Ag<sub>2</sub>HgSiTe<sub>3</sub>S [No. 8]; ML-r2SCAN+rVV10 and r2SCAN; hole-polaron mass m<sub>pol</sub> 0.5 m0